# ML estimates for materials that may not exist (not first-principles results)

ML-r2SCAN with HSE06's shift run on amorphous S56As44 (remark: a learned potential made the glass; this method failed a lab check) finished: predicted Tauc gap energy E_T = 2.0 eV
ML-r2SCAN with HSE06's shift run on amorphous Ge48Se31Si21 (remark: a learned potential made the glass; this method failed a lab check) finished: predicted Tauc gap energy E_T = 0.8 eV
ML-r2SCAN with HSE06's shift run on amorphous Si0.62Al0.28Y0.1O1.68N0.09 (remark: a learned potential made the glass; this method failed a lab check) finished: predicted Tauc gap energy E_T = 6.2 eV
ML-r2SCAN with HSE06's shift run on amorphous PbO-GeO2 (molar ratio 62:38) (remark: a learned potential made the glass; this method failed a lab check) finished: predicted Tauc gap energy E_T = 3.4 eV
ML-r2SCAN with HSE06's shift run on amorphous Ta2O5-ZnO-Ga2O3 (molar ratio 82.2:13.1:4.7) (remark: a learned potential made the glass; this method failed a lab check) finished: predicted Tauc gap energy E_T = 4.7 eV
ML-r2SCAN with HSE06's shift run on amorphous HfO2-TiO2-ZrO2-Al2O3 (molar ratio 56.1:21.2:16.9:5.8) (remark: a learned potential made the glass; this method failed a lab check) finished: predicted Tauc gap energy E_T = 4.4 eV
ML-r2SCAN with HSE06's shift run on amorphous HfO2-SrO-ZrO2-Al2O3 (molar ratio 68.8:16.7:10.4:4.2) (remark: a learned potential made the glass; this method failed a lab check) finished: predicted Tauc gap energy E_T = 5.5 eV
ML-r2SCAN with HSE06's shift run on amorphous Ta2O5-Nb2O5 (43 mol% Nb2O5, balance Ta2O5) (remark: a learned potential made the glass; this method failed a lab check) finished: predicted Tauc gap energy E_T = 4.3 eV
ML-r2SCAN with HSE06's shift run on amorphous Nb19As18Se56Te7 (remark: a learned potential made the glass; this method failed a lab check) finished: predicted Tauc gap energy E_T = 1.4 eV
ML-r2SCAN with HSE06's shift run on amorphous S53Se22Ge20Si5 (remark: a learned potential made the glass; this method failed a lab check) finished: predicted Tauc gap energy E_T = 2.2 eV
ML-r2SCAN with HSE06's shift run on amorphous HfO2-Al2O3-ZrO2 (molar ratio 53.3:21.2:25.5) (remark: a learned potential made the glass; this method failed a lab check) finished: predicted Tauc gap energy E_T = 5.4 eV
ML-r2SCAN with HSE06's shift run on amorphous Si58Al28Zn14 oxide (remark: a learned potential made the glass; this method failed a lab check) finished: predicted Tauc gap energy E_T = 5.3 eV
ML-r2SCAN with HSE06's shift run on amorphous Ge42Si22Se36 (remark: a learned potential made the glass; this method failed a lab check) finished: predicted Tauc gap energy E_T = 0.9 eV
ML-r2SCAN with HSE06's shift run on amorphous Ag53As47 (remark: a learned potential made the glass; this method failed a lab check) finished: predicted Tauc gap energy E_T = 0.9 eV
ML-r2SCAN with HSE06's shift run on amorphous SiO2-Al2O3-TiO2 (molar ratio 74.6:13:12.4) (remark: a learned potential made the glass; this method failed a lab check) finished: predicted Tauc gap energy E_T = 4.6 eV
ML-r2SCAN with HSE06's shift run on amorphous Te82As10Sb8 (remark: a learned potential made the glass; this method failed a lab check) finished: predicted Tauc gap energy E_T = 0.5 eV
ML-r2SCAN with HSE06's shift run on amorphous Al53Ge31S16 (remark: a learned potential made the glass; this method failed a lab check) finished: predicted Tauc gap energy E_T = 1.4 eV
ML-r2SCAN with HSE06's shift run on amorphous Sc49La20Ti18P13 oxide (remark: a learned potential made the glass; this method failed a lab check) finished: predicted Tauc gap energy E_T = 4.6 eV
ML-r2SCAN with HSE06's shift run on amorphous Al2O3-TiO2-ZrO2 (molar ratio 35.1:35.1:29.7) (remark: a learned potential made the glass; this method failed a lab check) finished: predicted Tauc gap energy E_T = 4.4 eV
ML-r2SCAN with HSE06's shift run on amorphous Mg48Al41Si11 oxide (remark: a learned potential made the glass; this method failed a lab check) finished: predicted Tauc gap energy E_T = 5.0 eV
ML-r2SCAN with HSE06's shift run on amorphous Te83Si14Ge3 (remark: a learned potential made the glass; this method failed a lab check) finished: predicted Tauc gap energy E_T = 0.7 eV
ML-r2SCAN with HSE06's shift run on amorphous TeO2-Ta2O5 (molar ratio 70.1:29.9) (remark: a learned potential made the glass; this method failed a lab check) finished: predicted Tauc gap energy E_T = 3.9 eV
ML-r2SCAN with HSE06's shift run on amorphous As38Te24S24Ge14 (remark: a learned potential made the glass; this method failed a lab check) finished: predicted Tauc gap energy E_T = 1.0 eV
ML-r2SCAN with HSE06's shift run on amorphous Al2O3-Nb2O5-SiO2 (molar ratio 52.6:22.8:24.6) (remark: a learned potential made the glass; this method failed a lab check) finished: predicted Tauc gap energy E_T = 4.5 eV